compound  symmetry  theory  hydrostatic bulk modulus [GPa]
Mo<sub>3</sub>HfN<sub>4</sub>  #65  ML-r²SCAN  299